Estimates, from a fitted model

Columns: ML-estimated band-gap energy [eV]; ML-estimated Debye characteristic temperature [kelvin]; ML-estimated thermal conductivity k [W m⁻¹ K⁻¹]; ML-estimated highest phonon frequency [cm⁻¹]
KGeAsO5: 4.56 421 3.12 987
Ta<sub>0.06</sub>V<sub>0.94</sub>O<sub>2</sub>: 0.60 586 2.76 802
Tl2In2GeSe6: 1.88 154 0.444 278
Ag<sub>2</sub>CdS<sub>4</sub>Zr: 2.03 198 0.67 362
LiLu<sub>0.2</sub>La<sub>0.8</sub>F<sub>4</sub>: 9.60 365 3.38 473
EuCdSi<sub>0.7</sub>Ge<sub>0.3</sub>S<sub>4</sub>: 2.58 253 1.26 507
K<sub>2</sub>Te<sub>4</sub>GeZn (No. 82): 1.19 158 0.83 241
HgGa<sub>1.9</sub>Al<sub>0.1</sub>Te<sub>4</sub>: 1.32 178 1.07 279
P21 Zn(BrO3)2: 4.88 245 1.61 882
Ca<sub>3</sub>CdOsO<sub>6</sub>: 0.84 398 2.35 670
Zr<sub>0.94</sub>P<sub>0.06</sub>S<sub>2</sub>: 1.84 271 5.5 377
Sr<sub>2</sub>B<sub>4</sub>H<sub>2</sub>O<sub>9</sub>: 6.35 448 2.28 2621
NdLiTe<sub>2</sub> (No. 113): 1.52 202 1.27 224
Zr<sub>0.9991</sub>P<sub>0.0309</sub>Se<sub>2</sub>: 1.10 216 5.3 266
KAs(SO4)2: 5.40 304 1.99 1221
Ga<sub>0.29</sub>Al<sub>0.71</sub>P: 2.44 493 26.8 450